These calculated values have been blurred a little, so none is exact

With approximate HSE06, we obtain for substitutional Si on the Hf site as a nearest neighbour of substitutional W on the Hf site in monoclinic HfO2 [P21/c] a binding energy, neutral complex from neutral partners of 0.24 eV.
Calculations on Ga on Zr's site next to Nb on Zr's site in monoclinic ZrO2 with approximate HSE06 yield an energy lowering upon pairing, Ga_Zr(-1) + Nb_Zr(-1) → Ga_Zr–Nb_Zr(-2) of 0.1 eV.
With approximate HSE06, we obtain for the 1NN complex of S occupying one O site with Li at a site normally held by Ga in β-Ga2O3 an energy lowering upon pairing, Li_Ga(0) + S_O(+2) → Li_Ga–S_O(+2) of 4.05 eV.
With approximate HSE06, we obtain for the nearest-neighbour pair of Si at a site normally held by Al and Mg at a site normally held by Al in wurtzite AlN a binding energy associated with Mg_Al(0) + Si_Al(+1) → Mg_Al–Si_Al(+1) of -0.16 eV.
Calculations on the first-neighbour pair formed by N at a site normally held by O and Y occupying one Al site in α-Al2O3 [R-3c] with approximate HSE06 yield a binding energy of the +1 complex of 1.16 eV.
With approximate HSE06, we obtain for P on N's site next to interstitial N in wurtzite GaN (remark: P_N–N_i(+5) has rearranged away from the named sites; P_N–N_i(+5) may not be converged; the host may rearrange around P_N–N_i(+5)) a pair binding energy for a Fermi level at the valence band's top of 3.21 eV.